Estimates for ideal, clean interfaces

compound; functional; remark; result
I4/mcm CoSn2(100) on P213 CoSi(111); surrogate r2SCAN+rVV10; -; separation work 2.59 J m-2
Cr₃C(010) grown on Th₃N₄(0001); surrogate r2SCAN+rVV10; this method failed a lab check: work of separation; separation work 3.54 J m-2
Ga(010) deposited on rutile-type TiO₂(100); surrogate r2SCAN+rVV10; this method failed a lab check: a work of adhesion's change between two substrates; ideal work of separation (W_sep) 0.53 J m-2
In(101) grown on Nb₄N₅(100); surrogate r2SCAN+rVV10; -; separation work 1.36 J m-2
Pt(110) grown on Mo₂N(001); surrogate r2SCAN+rVV10; -; separation work 3.95 J m-2
TaC(100) grown on LaPb₃(110); surrogate r2SCAN+rVV10; -; separation work 1.33 J m-2
Cmcm SrSn(010) on Fm-3m VH2(111); surrogate r2SCAN+rVV10; -; separation work 0.91 J m-2
Cmcm ScGe2(001) on Fm-3m Pt(100); surrogate r2SCAN+rVV10; -; separation work 4.41 J m-2
BiTi₈O₇(010) grown on TmMg(110); surrogate r2SCAN+rVV10; -; separation work 2.3 J m-2
Pmn21 AgCu2PS4(010) on Pbcn MgTe2O5(010); surrogate r2SCAN+rVV10; -; separation work 0.5 J m-2
ZrTe(112̄0) grown on Au(111); surrogate r2SCAN+rVV10; -; separation work 1.83 J m-2
TaSi₂(101̄1) grown on CaAg(010); surrogate r2SCAN+rVV10; -; separation work 1.93 J m-2
SrPd₅(0001) grown on HfTe₂(0001); surrogate r2SCAN+rVV10; -; separation work 1.38 J m-2
Hf₃Si₂(110) grown on TiTc(110); surrogate r2SCAN+rVV10; -; separation work 4.74 J m-2
I41/a SrMoO4(101) on P-1 Mg2V2O7(001); surrogate r2SCAN+rVV10; -; separation work 0.67 J m-2
Y₂C(0001) grown on PtCoO₂(011̄2); surrogate r2SCAN+rVV10; -; separation work 3.99 J m-2